Surrogate-model predictions

With surrogate r2SCAN+rVV10, we obtain for F-43m NbRuSb(110) on P21/c As2Se3(010) a work of separation of 1.3 J/m^2.

With surrogate r2SCAN+rVV10, we obtain for P21/m Nb2Se3(10-1) on P6/mmm YSi2(11-20) a work of separation of 0.6 J/m^2.